Estimates for ideal, clean interfaces

estimated r2SCAN+rVV10 run on Fm-3m CeO2(111)/R-3m Bi2Te2S(0001) interface finished: work of separation = 0.3 J/m²
estimated r2SCAN+rVV10 run on P63/mmc Ta4AlC3(0001)/Pm-3m KMgF3(100) interface (remark: this method failed a lab check: work of separation) finished: work of separation = 0.78 J/m²